Estimated by a model fitted to DFT

{"formula": "cubic CoSi(111) on top of TiSi2(001) (Fddd)", "xc": "ML-r2SCAN+rVV10", "separation work [J/m2]": 4.2}
{"formula": "rhombohedral Ni3S2(10-11) on top of α2-Ti3Al(0001)", "xc": "ML-r2SCAN+rVV10", "separation work [J/m2]": 3.4}
{"formula": "Tl(0001) coating on CoSi(110)", "xc": "ML-r2SCAN+rVV10", "remark": "this method has passed no lab check, and failed one on pairs that react", "ideal work of separation (W_sep) [J/m2]": 1.3}
{"formula": "P63/mcm Sc5Ge3(0001) on P21/m PbTi3O7(001)", "xc": "ML-r2SCAN+rVV10", "remark": "this method failed a lab check: work of separation", "separation work [J/m2]": 2.6}